Q: What does ML-r²SCAN give for amorphous Ge$_{0.25}$Sb$_{0.14}$Te$_{0.33}$Se$_{0.28}$ (remark: a learned potential made the glass)?
A: The ε(0) is 23.3.

Task: estimate the ML-r²SCAN result for amorphous Ge44Sb8Se48 (remark: a learned potential made the glass).
Answer: ε(0) 21.6

Task: estimate the ML-r²SCAN result for amorphous Zn$_{0.35}$Ga$_{0.06}$Sb$_{0.31}$Se$_{0.28}$ (remark: a learned potential made the glass).
Answer: ε(0) 20.9

Task: estimate the ML-r²SCAN result for amorphous Zn$_{0.65}$Si$_{0.23}$P$_{0.12}$O$_{1.41}$ (remark: a learned potential made the glass).
Answer: ε(0) 8.9

Q: What does ML-r²SCAN give for amorphous SiTiO$_x$N$_y$ (Si:Ti = 71:29, O:N = 65:35) (remark: a learned potential made the glass)?
A: The ε(0) is 9.3.

Task: estimate the ML-r²SCAN result for amorphous TaBaZrO$_x$N$_y$ (Ta:Ba:Zr = 59:30:11, O:N = 86:14) (remark: a learned potential made the glass).
Answer: ε(0) 17.1

Task: estimate the ML-r²SCAN result for amorphous Si$_{0.08}$As$_{0.72}$Sb$_{0.12}$Se$_{0.08}$ (remark: a learned potential made the glass).
Answer: ε(0) 19.0

Task: estimate the ML-r²SCAN result for amorphous Pb$_{0.57}$Si$_{0.3}$La$_{0.13}$O$_{1.365}$ (remark: a learned potential made the glass).
Answer: ε(0) 16.6

Task: estimate the ML-r²SCAN result for amorphous W77Sb12La11 oxide (remark: a learned potential made the glass).
Answer: ε(0) 11.5

Q: What does ML-r²SCAN give for amorphous Al$_{0.49}$Si$_{0.36}$Ti$_{0.15}$O$_{1.755}$ (remark: a learned potential made the glass)?
A: The ε(0) is 7.50.

Task: estimate the ML-r²SCAN result for amorphous Ta$_{0.65}$La$_{0.16}$Bi$_{0.13}$Zr$_{0.06}$O$_{2.18}$ (remark: a learned potential made the glass).
Answer: ε(0) 21.4

Task: estimate the ML-r²SCAN result for amorphous Si36La28B23Al13 oxynitride with 50% N (remark: a learned potential made the glass).
Answer: ε(0) 13.0

Q: What does ML-r²SCAN give for amorphous Ge$_{0.47}$Se$_{0.34}$S$_{0.19}$ (remark: a learned potential made the glass)?
A: The ε(0) is 17.7.

Q: What does ML-r²SCAN give for amorphous Zn43Ge40Hf17 oxide (remark: a learned potential made the glass)?
A: The ε(0) is 12.1.

Task: estimate the ML-r²SCAN result for amorphous Si67Ag22P11 oxide (remark: a learned potential made the glass).
Answer: ε(0) 5.55

Task: estimate the ML-r²SCAN result for amorphous Ge$_{0.25}$Te$_{0.48}$Se$_{0.27}$ (remark: a learned potential made the glass).
Answer: ε(0) 17.4

Q: What does ML-r²SCAN give for glassy In$_{32.3}$Zn$_{3.6}$Hf$_{2.8}$Sn$_{1.2}$O$_{60.1}$ (remark: a learned potential made the glass)?
A: The ε(0) is 16.5.

Q: What does ML-r²SCAN give for amorphous Nb44La29Ba27 oxide (remark: a learned potential made the glass)?
A: The ε(0) is 18.2.

Q: What does ML-r²SCAN give for amorphous Ti$_{0.29}$Ge$_{0.2}$As$_{0.12}$Se$_{0.39}$ (remark: a learned potential made the glass)?
A: The ε(0) is 19.7.

Task: estimate the ML-r²SCAN result for amorphous SiCaO$_x$N$_y$ (Si:Ca = 71:29, O:N = 35:65) (remark: a learned potential made the glass).
Answer: ε(0) 10.0

Task: estimate the ML-r²SCAN result for amorphous Hf$_{0.73}$Ge$_{0.27}$O$_2$ (remark: a learned potential made the glass).
Answer: ε(0) 15.4

Task: estimate the ML-r²SCAN result for amorphous YMgZrHfO$_x$N$_y$ (Y:Mg:Zr:Hf = 75:11:8:6, O:N = 88:12) (remark: a learned potential made the glass).
Answer: ε(0) 19.5

Task: estimate the ML-r²SCAN result for amorphous Te71Si15Zn14 oxide (remark: a learned potential made the glass).
Answer: ε(0) 16.9

Q: What does ML-r²SCAN give for amorphous Nb$_{0.45}$Si$_{0.3}$Sr$_{0.25}$O$_{1.975}$ (remark: a learned potential made the glass)?
A: The ε(0) is 12.9.

Task: estimate the ML-r²SCAN result for amorphous Si$_{0.67}$Ba$_{0.26}$Y$_{0.07}$O$_{1.705}$ (remark: a learned potential made the glass).
Answer: ε(0) 8.1

Task: estimate the ML-r²SCAN result for amorphous Sn56Ga33In11 oxide (remark: a learned potential made the glass).
Answer: ε(0) 14.0

Task: estimate the ML-r²SCAN result for amorphous Hf$_{0.76}$La$_{0.19}$Al$_{0.05}$O$_{1.88}$ (remark: a learned potential made the glass).
Answer: ε(0) 19.9

Task: estimate the ML-r²SCAN result for amorphous Sn42Ga34Si24 oxide (remark: a learned potential made the glass).
Answer: ε(0) 10.6

Task: estimate the ML-r²SCAN result for amorphous HfAlO$_x$N$_y$ (Hf:Al = 51:49, O:N = 77:23) (remark: a learned potential made the glass).
Answer: ε(0) 15.7

Q: What does ML-r²SCAN give for glassy Ta$_{17.7}$Zr$_{9.6}$La$_{3.7}$O$_{69}$ (remark: a learned potential made the glass)?
A: The ε(0) is 20.9.

Task: estimate the ML-r²SCAN result for amorphous Zn$_{0.56}$Ta$_{0.44}$O$_{1.66}$ (remark: a learned potential made the glass).
Answer: ε(0) 16.7

Q: What does ML-r²SCAN give for amorphous In$_{0.62}$Zn$_{0.21}$Sn$_{0.13}$Si$_{0.04}$O$_{1.48}$ (remark: a learned potential made the glass)?
A: The ε(0) is 15.2.